Estimated by a model fitted to DFT

ML-estimated r²SCAN+rVV10 predicts that Li₂O (110) covered by Pb (001) (remark: this method failed a lab check: a work of adhesion's change between two substrates) has an interfacial work of separation of 0.5 J/m^2. ML-estimated r²SCAN+rVV10 predicts that Fd-3m PrPt2(111) on Fm-3m Co2FeAl(100) has an interfacial work of separation of 3.7 J/m^2. ML-estimated r²SCAN+rVV10 gives I4/mmm OsAl2(001) on P42/mnm TiO2(100) an interfacial work of separation of 1.7 J/m^2. ML-estimated r²SCAN+rVV10 predicts that Bi₂O₂Se (112) [I4/mmm] grown on InGaO₃ (0001) [P6₃/mmc] has an interfacial work of separation of 0.9 J/m^2.